# Neural-network predictions for real and hypothetical materials

* BaNi<sub>2</sub>Rh [#59]: ML-r²SCAN shear elastic modulus 25.5 GPa